Surrogate-model predictions for known or invented materials:

Calculations on a (011) slab of SrTm2CoSe5 in Pnma, no. 62 (from the bulk band edges) with ML-r²SCAN+U (remark: 4f levels left out) yield an ionization energy of 5.7 eV.

With ML-r²SCAN+rVV10, we obtain for a (001) slab of Rb3AlSb2 in P21/c, no. 14 (from the bulk band edges) an ionization energy of 2.6 eV.

With ML-r²SCAN, we obtain for a (0001) slab of BaTmCuS3 in P31m, no. 157 (from the bulk band edges) (remark: 4f levels left out) an ionization energy of 3.5 eV.

With ML-HSE, we obtain for the (11-20) surface of Ce2H4S in R-3m (from the bulk band edges) an ionization energy of 4.4 eV.

With ML-r²SCAN, we obtain for the (110) surface of BaLa2PdO5 in P4/mbm (from the bulk band edges) an ionization energy of 3.1 eV.

With ML-r²SCAN, we obtain for a (210) slab of CoPSe in Pbca, no. 61 (from the bulk band edges) an ionization energy of 5.4 eV.

With ML-HSE, we obtain for a (001) slab of LaO2 in P21/m, no. 11 (from the bulk band edges) an ionization energy of 6.1 eV.

Calculations on the (210) surface of KNaSiF6 in Pnma (from the bulk band edges) with ML-r²SCAN+rVV10 yield an ionization energy of 9.3 eV.

Calculations on a (102) slab of CaCdW2O8 in I-4, no. 82 (from the bulk band edges) with ML-HSE yield an ionization energy of 8.5 eV.

Calculations on a (131) slab of Sr2Nb2O7 in C2/m, no. 12 (from the bulk band edges) with ML-r²SCAN yield an ionization energy of 7.1 eV.

Calculations on the (100) surface of AgAcF4 in Pnma (from the bulk band edges) with ML-HSE yield an ionization energy of 7.0 eV.

With ML-r²SCAN+rVV10, we obtain for the (10-1) surface of Ba2ZrSe4 in P21/m (from the bulk band edges) an ionization energy of 4.6 eV.

Calculations on a (001) slab of CaLuO(AsO4) in P-1, no. 2 (from the bulk band edges) with ML-r²SCAN yield an ionization energy of 6.6 eV.

Calculations on a (10-10) slab of MgSrMn2O6 in P63/mmc, no. 194 (from the bulk band edges) with ML-HSE yield an ionization energy of 6.2 eV.

Calculations on a (10-2) slab of Sr2PdSnO6 in P21/c, no. 14 (from the bulk band edges) with ML-r²SCAN yield an ionization energy of 5.2 eV.

Calculations on a (001) slab of SrW2TeO9 in P21, no. 4 (from the bulk band edges) with ML-r²SCAN yield an ionization energy of 7.9 eV.

With ML-HSE, we obtain for a (100) slab of MgTi2Be7N8 in Pnma, no. 62 (from the bulk band edges) an ionization energy of 5.2 eV.

Calculations on a (010) slab of C7H3TlN2O6 in P21/c, no. 14 (from the bulk band edges) with ML-r²SCAN+rVV10 yield an ionization energy of 6.2 eV.

Calculations on a (01-12) slab of Ra3Ti2O8 in R-3m, no. 166 (from the bulk band edges) with ML-r²SCAN+U yield an ionization energy of 5.4 eV.

With ML-r²SCAN, we obtain for a (110) slab of Li2GeS3 in Cmc21, no. 36 (from the bulk band edges) an ionization energy of 6.4 eV.

Calculations on a (010) slab of GeO2 in Pca21, no. 29 (from the bulk band edges) with ML-r²SCAN yield an ionization energy of 9.7 eV.

Calculations on a (010) slab of Ra3F8 in Cm, no. 8 (from the bulk band edges) with ML-r²SCAN yield an ionization energy of 7.1 eV.

With ML-r²SCAN, we obtain for a (0001) slab of CuCoO2 in R-3m, no. 166 (from the bulk band edges) an ionization energy of 4.6 eV.

Calculations on a (100) slab of ZrO2 in Pbcn, no. 60 (from the bulk band edges) with ML-r²SCAN yield an ionization energy of 7.9 eV.